Estimated by a model fitted to DFT

Compound; Theory; Remark; Interface separation energy [J/m^2]
Ba2Nb5O9(001)/NbO(100) interface; ML-r2SCAN+rVV10; -; 4.04
Pd7Se4(010)/SrSb2O6(10-11) interface; ML-r2SCAN+rVV10; this method failed a lab check: work of separation; 0.93
NbC(100)/RbN3(001) interface; ML-r2SCAN+rVV10; this method failed a lab check: work of separation; 0.61
I4/mmm Pt2Si(101) on I41/amd TbPO4(100); ML-r2SCAN+rVV10; this method failed a lab check: work of separation; 0.69
NiSb(10-10)/CaPtF6(01-12) interface; ML-r2SCAN+rVV10; this method failed a lab check: work of separation; 0.49
NdB6(111)/Lu(0001) interface; ML-r2SCAN+rVV10; -; 2.8
GeSe(100)/RbLuS2(10-14) interface; ML-r2SCAN+rVV10; -; 0.49
ZrTe(10-10)/Zr3Ge(100) interface; ML-r2SCAN+rVV10; -; 1.92
Cd(0001)/Ni3C(10-14) interface; ML-r2SCAN+rVV10; -; 2.88
Li3TaO4(001)/PbSe(100) interface; ML-r2SCAN+rVV10; -; 0.58
I4/mcm TlInSe2(100) on R-3m TlErS2(0001); ML-r2SCAN+rVV10; -; 0.2
I4/mmm Pt2Si(101) on Cmc21 Cs2Se3(110); ML-r2SCAN+rVV10; this method failed a lab check: work of separation; 0.87
Pm-3n Nb3Te(110) on P2/c ScNbO4(010); ML-r2SCAN+rVV10; this method failed a lab check: work of separation; 2
P63/mmc Mg(0001) on P21/c La2Si2O7(011); ML-r2SCAN+rVV10; this method failed a lab check: work of separation; 0.86
CaCd2As2(0001)/CaPdF6(11-20) interface; ML-r2SCAN+rVV10; -; 1.39
Ho(10-10)/ZrPtGe(001) interface; ML-r2SCAN+rVV10; -; 3.68